{"compound": "amorphous SiTeSe (atomic ratio Si:Te:Se = 32:13:55)", "method": "ML-HSE06", "remark": "a learned potential made the glass", "estimated gap without tail states [eV]": 2.61}
{"compound": "amorphous GaSiTeSe (atomic ratio Ga:Si:Te:Se = 21:19:43:17)", "method": "ML-HSE06", "remark": "a learned potential made the glass", "estimated gap without tail states [eV]": 1.93}
{"compound": "amorphous Ta20.1Ga11.8O68.1", "method": "ML-r2SCAN", "remark": "a learned potential made the glass", "estimated gap with tail states [eV]": 3.70}
{"compound": "amorphous Sr43Si43Sc14 oxynitride with 21% N", "method": "ML-HSE06", "remark": "a learned potential made the glass", "estimated gap with tail states [eV]": 4.10}
{"compound": "amorphous Ca18.7Si14.8Al10O43.6N13", "method": "ML-HSE06", "remark": "a learned potential made the glass", "estimated gap with tail states [eV]": 4.12}
{"compound": "amorphous Si24.9Al5.3Sc4.9O65", "method": "ML-HSE06", "remark": "a learned potential made the glass", "estimated gap with tail states [eV]": 5.75}
{"compound": "amorphous SbTeS (atomic ratio Sb:Te:S = 12:56:32)", "method": "ML-r2SCAN+D3", "remark": "a learned potential made the glass", "estimated gap without tail states [eV]": 0.96}
{"compound": "amorphous SiSbTeSe (atomic ratio Si:Sb:Te:Se = 9:31:31:29)", "method": "ML-r2SCAN+D3", "remark": "a learned potential made the glass", "estimated gap without tail states [eV]": 1.34}
{"compound": "amorphous Si16.8Al15.3Y6.1O54.4N7.4", "method": "ML-r2SCAN", "remark": "a learned potential made the glass", "estimated gap with tail states [eV]": 3.83}
{"compound": "amorphous Sb84Ta16 oxide", "method": "ML-HSE06", "remark": "a learned potential made the glass", "estimated gap with tail states [eV]": 3.60}
{"compound": "amorphous Si32.7Mg6.7O37.6N23", "method": "ML-r2SCAN", "remark": "a learned potential made the glass", "estimated gap with tail states [eV]": 3.49}
{"compound": "amorphous Si81Be19 oxide", "method": "ML-HSE06", "remark": "a learned potential made the glass", "estimated gap with tail states [eV]": 6.15}
{"compound": "amorphous Ga33.2Al6.8O60", "method": "ML-HSE06", "remark": "a learned potential made the glass", "estimated gap with tail states [eV]": 4.22}
{"compound": "amorphous Si65Ti35 oxynitride with 36% N", "method": "ML-HSE06", "remark": "a learned potential made the glass", "estimated gap with tail states [eV]": 2.96}
{"compound": "amorphous Si23.1Mg4.6La3.9Ti3.9O64.5", "method": "ML-HSE06", "remark": "a learned potential made the glass", "estimated gap with tail states [eV]": 4.73}
{"compound": "amorphous Si17.4Al10.6Ta6.1O65.9", "method": "ML-r2SCAN", "remark": "a learned potential made the glass", "estimated gap with tail states [eV]": 3.81}
{"compound": "amorphous La63Ge37 oxynitride with 35% N", "method": "ML-r2SCAN", "remark": "a learned potential made the glass", "estimated gap with tail states [eV]": 2.79}
{"compound": "amorphous Si25.8Y4.2La3.8Sc1O65.2", "method": "ML-r2SCAN", "remark": "a learned potential made the glass", "estimated gap with tail states [eV]": 4.58}
{"compound": "amorphous SiTe (atomic ratio Si:Te = 37:63)", "method": "ML-r2SCAN+D3", "remark": "a learned potential made the glass", "estimated gap without tail states [eV]": 1.38}
{"compound": "amorphous SiAsTeSe (atomic ratio Si:As:Te:Se = 9:19:61:11)", "method": "ML-HSE06", "remark": "a learned potential made the glass", "estimated gap without tail states [eV]": 1.48}
{"compound": "amorphous Ta22.8Si7.9Al3.8O39.3N26.2", "method": "ML-HSE06", "remark": "a learned potential made the glass", "estimated gap with tail states [eV]": 3.22}
{"compound": "amorphous Si21.2Y8.9Ta4.1O65.9", "method": "ML-HSE06", "remark": "a learned potential made the glass", "estimated gap with tail states [eV]": 5.41}
{"compound": "amorphous Te86Al14 oxide", "method": "ML-HSE06", "remark": "a learned potential made the glass", "estimated gap with tail states [eV]": 3.41}
{"compound": "a-Al0.72Si0.28OxNy (N/(N+O) = 0.37)", "method": "ML-r2SCAN", "remark": "a learned potential made the glass", "estimated gap with tail states [eV]": 3.22}
{"compound": "amorphous GeSeS (atomic ratio Ge:Se:S = 16:31:53)", "method": "ML-HSE06", "remark": "a learned potential made the glass", "estimated gap without tail states [eV]": 2.80}
{"compound": "amorphous Mg62S38 oxide", "method": "ML-r2SCAN", "remark": "a learned potential made the glass", "estimated gap with tail states [eV]": 4.20}
{"compound": "amorphous Mg64Si36 oxynitride with 12% N", "method": "ML-HSE06", "remark": "a learned potential made the glass", "estimated gap with tail states [eV]": 4.30}
{"compound": "amorphous Ge20Si11Se69", "method": "ML-r2SCAN+D3", "remark": "a learned potential made the glass", "estimated gap without tail states [eV]": 1.83}
{"compound": "amorphous As14Ge18Si9Te59", "method": "ML-r2SCAN+D3", "remark": "a learned potential made the glass", "estimated gap without tail states [eV]": 1.04}
{"compound": "amorphous Ga25.4Ta12O52N10.7", "method": "ML-HSE06", "remark": "a learned potential made the glass", "estimated gap with tail states [eV]": 3.84}
{"compound": "amorphous Si34.1Mg4.7O38N23.3", "method": "ML-r2SCAN", "remark": "a learned potential made the glass", "estimated gap with tail states [eV]": 3.54}
{"compound": "amorphous GaGeTe (atomic ratio Ga:Ge:Te = 13:40:47)", "method": "ML-r2SCAN+D3", "remark": "a learned potential made the glass", "estimated gap without tail states [eV]": 1.07}